monoclinic Pb(TeO3)2 (space group P21/c) / ML-HSE06 hybrid DFT / predicted band-gap energy: 3.20 eV